Estimated by a model fitted to DFT

The Cr interstitial and a single C vacancy side by side in 3C-SiC was studied in estimated HSE06, where its complex binding energy, v_C(0) + Cr_i(0) → v_C–Cr_i(0) equals 3.02 eV.

Fluorine in place of one oxygen atom next to sulfur substituting for oxygen in tetragonal SrTiO3 [I4/mcm] was studied in ML-HSE06 (remark: shallow levels aren't counted), where its +3/+1 level relative to the VBM equals 1.5 eV.

The Cu_i-Cu_i complex in alpha-Al2O3 [R-3c] was studied in surrogate HSE06, where its association energy for Cu_i(-1) + Cu_i(-1) → Cu_i–Cu_i(-2) equals 0.74 eV.

Within ML-predicted HSE06, an interstitial Co atom directly beside N at a site normally held by Si in sinoite (Si2N2O) is found to have a neutral complex dissociation energy of 4.54 eV.

Within surrogate HSE06, vacancy-mediated Cd_Sn (V_Sn partner) [-6] in SnO2 (rutile) is found to have a migration energy of 2.09 eV.

Within ML-estimated HSE06, Be on W's site next to Te on S's site in bulk 2H-WS2 is found to have a binding energy evaluated at mid-gap of 0.56 eV.

Chlorine replacing an arsenic atom beside aluminum in place of one gallium atom in zinc-blende GaAs was studied in ML-estimated HSE06, where its binding energy (positive if they attract) (Al_Ga(0) + Cl_As(+2) → Al_Ga–Cl_As(+2)) equals 0.16 eV.

One In atom in place of a host Ge atom in the first coordination shell of the Al_Ge substitutional defect in Ge-I was studied in ML-predicted HSE06, where its stabilization energy of the pair in Al_Ge(-1) + In_Ge(-1) + h⁺ → Al_Ge–In_Ge(-1) equals -0.27 eV.

A complex of interstitial manganese and an extra, interstitial oxygen atom in monoclinic ZrO2 [P21/c] was studied in ML-HSE06, where its binding energy with pair and constituents neutral equals 2.6 eV.

Within surrogate HSE06, the nearest-neighbour pair of the Si-on-Hf substitution and the Te-on-O substitution in monoclinic HfO2 is found to have a stabilization energy of the pair in Si_Hf(0) + Te_O(+6) → Si_Hf–Te_O(+6) of 2.97 eV.

Hf on Y's site next to Ti on Y's site in bixbyite Y2O3 was studied in ML-estimated HSE06, where its binding energy of the pair in charge state +2 equals -0.04 eV.

The Fe-on-Ga substitution and substitutional Y on the Ga site on neighbouring sites in wurtzite GaN was studied in surrogate HSE06 (remark: shallow levels aren't counted), where its transition level above valence band (0/-1) equals 2.7 eV.